Output of a DFT surrogate for materials that may not exist (not calculations):

Pr vacancy in PrSiS3 in P21/c was studied in ML-hybrid DFT (HSE06) (remark: further charges may be stable; 4f levels left out), where its (0/+1) level relative to the valence band maximum equals 0.69 eV.

Within ML-hybrid DFT (HSE06), interstitial H in Cd3ZnSe4 in P-43m (remark: further charges may be stable) is found to have a (0/+1) level relative to the valence band maximum of 1.65 eV.

F_Se in BeHg4Se5 in I-4 was studied in ML-hybrid DFT (HSE06) (remark: further charges may be stable), where its (0/+1) level relative to the valence band maximum equals 0.60 eV.

Within ML-r2SCAN with HSE06 band edges, v_Ge in SnCu2GeS4 in Pmn21 (remark: further charges may be stable) is found to have a (0/+1) level relative to the valence band maximum of 0.07 eV.

Within ML-r2SCAN with HSE06 band edges, Cr on Cu's site in Cu2AlBS4 in I-4 (remark: further charges may be stable) is found to have a (0/+1) level relative to the valence band maximum of 1.15 eV.

Within ML-r2SCAN with HSE06 band edges, Al_Zn in zinc silicon nitride in Pna21 (remark: further charges may be stable) is found to have a (0/+1) level relative to the valence band maximum of 4.78 eV.

Within ML-r2SCAN with HSE06 band edges, O_N in ZrMgN2 in R-3m (remark: further charges may be stable) is found to have a (0/+1) level relative to the valence band maximum of 2.02 eV.

Within ML-r2SCAN with HSE06 band edges, Al on P's site in NaAlP2S6 in P-31c (remark: further charges may be stable) is found to have a (0/+1) level relative to the valence band maximum of 0.82 eV.

Within ML-hybrid DFT (HSE06), H_i in WMgN2 in P63/mmc (remark: further charges may be stable) is found to have a (0/+1) level relative to the valence band maximum of 1.25 eV.

Pt_Zn in ordered Cd0.5Zn0.5Se in P-4m2 was studied in ML-r2SCAN with HSE06 band edges (remark: further charges may be stable), where its (0/+1) level relative to the valence band maximum equals 0.41 eV.

Within ML-DD-RSH-CAM, S vacancy in SrHfS3 in Pnma (remark: further charges may be stable) is found to have a (0/+1) level relative to the valence band maximum of 2.49 eV.

Within ML-DD-RSH-CAM, Ge_Hg in HgCuAgSiS4 in I-4 (remark: further charges may be stable) is found to have a (0/+1) level relative to the valence band maximum of 1.03 eV.

Within ML-hybrid DFT (HSE06), Ge vacancy in Cu2CdGeTe2S2 in Fmm2 (remark: further charges may be stable) is found to have a (0/+1) level relative to the valence band maximum of 0.40 eV.

Within ML-hybrid DFT (HSE06), S_Zn in ordered ZnSe0.5S0.5 in R3m (remark: further charges may be stable) is found to have a (0/+1) level relative to the valence band maximum of 0.46 eV.

F on Se's site in MgSe in P63mc was studied in ML-hybrid DFT (HSE06) (remark: further charges may be stable), where its (0/+1) level relative to the valence band maximum equals 3.01 eV.

V_O in PrHSe2O6 in Pca21 was studied in ML-DD-RSH-CAM (remark: further charges may be stable; 4f levels left out), where its (0/+1) level relative to the valence band maximum equals 3.23 eV.

A vanadium-for-Zn substitution in ZnGe8N10 in R-3 was studied in ML-r2SCAN with HSE06 band edges (remark: further charges may be stable), where its (0/+1) level relative to the valence band maximum equals 1.83 eV.

Within ML-hybrid DFT (HSE06), F_O in silver(I) selenite in P21/c (remark: further charges may be stable) is found to have a (0/+1) level relative to the valence band maximum of 1.93 eV.

A vanadium-for-Zn substitution in ordered Zn0.5Cd0.5S in P3m1 was studied in ML-r2SCAN+rVV10 with HSE06 band edges (remark: further charges may be stable), where its (0/+1) level relative to the valence band maximum equals 1.76 eV.

Se_Cd in ordered Mg0.75Cd0.25Se in P-43m was studied in ML-r2SCAN+rVV10 with HSE06 band edges (remark: further charges may be stable), where its (0/+1) level relative to the valence band maximum equals 0.89 eV.

Within ML-hybrid DFT (HSE06), Na_Bi in BGO (bismuth orthogermanate) (remark: further charges may be stable) is found to have a (0/+1) level relative to the valence band maximum of 0.77 eV.

O_i in strontium molybdate(VI) in I41/a was studied in ML-hybrid DFT (HSE06) (remark: further charges may be stable), where its (0/+1) level relative to the valence band maximum equals 1.18 eV.

Pd on Li's site in Li8TaNb7O24 in R3 was studied in ML-hybrid DFT (HSE06) (remark: further charges may be stable), where its (0/+1) level relative to the valence band maximum equals 3.75 eV.

Within ML-DD-RSH-CAM, v_O in Ga2In3Gd3O12 in P1 (remark: further charges may be stable) is found to have a (0/+1) level relative to the valence band maximum of 4.01 eV.

F_S in hafnium trisulphide in P21/m was studied in ML-r2SCAN+rVV10 with HSE06 band edges (remark: further charges may be stable), where its (0/+1) level relative to the valence band maximum equals 1.86 eV.

Si_i in ordered Ge0.5Si0.5O2 in C2221 was studied in ML-hybrid DFT (HSE06) (remark: further charges may be stable), where its (0/+1) level relative to the valence band maximum equals 4.08 eV.

Y on K's site in K3NbSe4 in Pnma was studied in ML-hybrid DFT (HSE06) (remark: further charges may be stable), where its (0/+1) level relative to the valence band maximum equals 2.11 eV.

Interstitial N in C2H9Ag2N2S3Sb in Pc was studied in ML-r2SCAN with HSE06 band edges (remark: further charges may be stable), where its (0/+1) level relative to the valence band maximum equals 0.75 eV.

Ni_W in tungstia in C2/c was studied in ML-r2SCAN with HSE06 band edges (remark: further charges may be stable), where its (0/+1) level relative to the valence band maximum equals 0.91 eV.

Within ML-hybrid DFT (HSE06), Li_i in ordered InAs0.75P0.25 in P-43m (remark: further charges may be stable) is found to have a (0/+1) level relative to the valence band maximum of 0.70 eV.

H_i in AlAuTe2 in Ibam was studied in ML-r2SCAN+rVV10 with HSE06 band edges (remark: further charges may be stable), where its (0/+1) level relative to the valence band maximum equals 0.97 eV.

Al_Zn in Zn3Ag2F8 in C2/m was studied in ML-hybrid DFT (HSE06) (remark: further charges may be stable), where its (0/+1) level relative to the valence band maximum equals 3.57 eV.